Estimates, from a fitted model

Columns: ML-estimated static dielectric constant; ML-estimated thermal conductivity κ [W/(m K)]; ML-estimated formation enthalpy [eV per atom]; ML-estimated bulk modulus K [GPa]; ML-estimated bandgap [electronvolts]
CuLi2O4Ti is 16.0, 3.73, -2.4, 110, 2.2
Mg0.52Zn0.48O is 8.4, 15.3, -2.5, 135, 4.6
Ta3KO8 is 35.3, 2.76, -3.0, 108, 4.1
PtRb2C2O4Cl2 is 5.1, 1.18, -1.5, 15.8, 3.2
Ba0.2Eu0.8O is 27.4, 1.84, -3.1, 97, 1.2
Nb3Ti3Dy3As2O23 is 19.0, 2.21, -3.0, 144, 3.5
In6CdTiCe2S15 is 24.6, 0.87, -1.2, 60, 1.4
Sr2CSi2O8 is 7.7, 1.50, -3.0, 82, 7.0
BeAlGeO4(OH) is 7.1, 6.5, -2.5, 137, 6.4
YNdO3 is 21.9, 2.53, -3.8, 149, 5.4
As2S3O11 is 8.0, 2.80, -1.3, 17.4, 5.3
MgLa0.87Rh1.13O4 is 14.7, 3.48, -2.5, 150, 2.0
Ba2HoNbO6 is 39.4, 3.00, -3.4, 148, 3.8
Ti0.2Zr0.05Ir0.25Hf0.25Pb0.25O2 (Pbcn) is 49.0, 1.92, -2.3, 127, 1.1
Al3LaCu4O10 (Cm, No. 8) is 13.8, 3.02, -2.3, 163, 2.0
Ba2Cd0.9Co0.1WO6 is 25.0, 2.49, -2.6, 133, 2.9